Please note that all values here are machine-learned estimates of the indicated method's results, not actual calculations or measurements. Some random noise has been added.

Method: ML-predicted r2SCAN; property: bulk-to-interface segregation energy; structure: an interstitial Mo atom where Ta2C (relaxed from COD 8101059) meets Si(001) (remark: an idealized interface); value: -3.2 eV.
The short answer is that the ML-predicted r2SCAN interface segregation energy (referenced to the dopant inside the semiconductor, negative if the best interface site attracts it) for the Ag_i defect at the interface of Lu (hcp) on SiGe(110) (remark: an idealized interface) is -2.57 eV.
We report the ML-predicted HSE06 pair dissociation energy (energy needed to split the neutral pair into isolated neutral defects) for the nearest-neighbour pair of one B atom in an interstitial position and Sc at an interstitial site in SiGe, ordered as zinc blende (the real alloy is random) as about 2.2 eV.
Evaluating the defect-defect binding energy for the Cu_Ge substitutional defect paired with an interstitial S atom at nearest-neighbour distance in SiGe (F-43m) (remark: all defects neutral) with ML-predicted HSE06 gives about 1.4 eV.
For a single F interstitial held at the vacancy-dopant cluster Mg2V in silicon, the incremental binding energy (separate cluster and interstitial minus the combined complex, all neutral) at the ML-predicted HSE06 level of theory is 2.9 eV.
For the interface segregation energy (lowest-energy interface site minus semiconductor bulk site) for P at a site normally held by Si at the boundary between Si(001) and a film of YNi (remark: an idealized interface), the ML-predicted r2SCAN value is -0.73 eV.
Based on ML-predicted HSE06, the pair binding energy (energy of the isolated neutral defects minus that of the neutral pair) for a vacancy on the O sublattice adjacent to substitutional P on the O site in anatase TiO2 is estimated at 2.2 eV.
Turning to interstitial Al at the junction of V3Ge (relaxed from COD 1538974) and Si(111) (remark: an idealized interface), the ML-predicted r2SCAN dopant segregation energy amounts to -3.1 eV.
Result for a vacancy on the N sublattice with the Nb interstitial as its nearest neighbour in BN (P63/mmc) (remark: all defects neutral), ML-predicted HSE06 level, defect-pair binding energy: 3.53 eV.
The relaxed separation work that ML-predicted r2SCAN assigns to the Pt(111)-on-Al2O3(0001) (corundum structure) interface carrying an amount of C equivalent to 0.62 ML (remark: not checked against measurements) is 0.31 J/m2.
Note on the 1NN complex of In at a site normally held by Si with the Sc_i defect in 4H-SiC: pair stabilization energy (energy saved by combining two neutral defects into a neutral complex) with ML-predicted HSE06 is 3.5 eV.
ML-predicted r2SCAN predicts the relaxed separation energy per unit area for the interface between Cu(111) and ZrO2-ended cubic perovskite-type BaZrO3(001) containing an amount of S equivalent to 0.55 ML (remark: not checked against measurements) to be 0.20 J/m2.
Method: ML-predicted r2SCAN+rVV10; property: work of separation; structure: a film of Sr(001) on litharge-type SnO(001) with an amount of Cr equivalent to 2.67 ML at the interface (remark: this method failed a lab check: a work of adhesion's change between two substrates); value: about 0.7 J/m².
The defect-defect binding energy that ML-predicted HSE06 assigns to an adsorbed Ru atom with Bi occupying one Mo site as its nearest neighbour in monolayer MoSe2 (remark: all defects neutral) is 2.00 eV.
System: interstitial H and one N atom in place of a host O atom in adjacent positions in the bixbyite Sc2O3 lattice; functional: ML-predicted HSE06; neutral-pair binding energy: 4.0 eV.
Question: For an interstitial Ta atom placed at the alpha-FeSi2-on-Si(001) interface (remark: an idealized interface), what is the dopant segregation energy in ML-predicted r2SCAN? Answer: -2.31 eV.
For the attachment energy (one extra neutral interstitial joining a neutral cluster, positive if bound) for the Zn_i defect bound to a complex of one vacancy and two Te on adjoining lattice sites in silicon, the ML-predicted HSE06 value is 4.0 eV.
Using ML-predicted r2SCAN, we find that the segregation energy (minimum dopant energy over interface sites minus its energy within the semiconductor) for amorphous Hf0.9Si0.1O1.45N0.36 on SiGe(001) with interstitial Li at the interface (remark: an idealized interface; a learned potential made the glass) is -2.4 eV.
